According to ML-r2SCAN with HSE06 band edges, VCoSi on top of AlGaN$_{2}$(0001) (remark: this method failed a lab check) has an electron barrier of 1.27 eV.

According to ML-r2SCAN with hybrid band edges, a-Al$_{0.6}$Sc$_{0.4}$O$_{1.5}$ on top of InP (remark: a learned potential made the glass; this method failed a lab check) has an electron barrier of 2.90 eV.